# A fitted model's guesses for possibly hypothetical materials

ML-r2SCAN+rVV10 run on Sc₃MnO (P4/mmm) finished: electronic DOS g(E_F) = 0.69 per eV per atom
ML-r2SCAN+U run on K₂ZnNiF₆ (Fm3̄m), at T = 300 K finished: lattice thermal conductivity at a crystallite size of 100 nm = 2.66 W m-1 K-1
ML-HSE06 run on Rb7Li14Hf2Fe7Te14S5 (I4/mmm) finished: estimated lowest direct energy gap with spin–orbit effects = 1.09 eV
ML-r2SCAN+rVV10 run on Zr3Ge2Se4S4 (Pc) finished: elastic modulus c11 = 95 GPa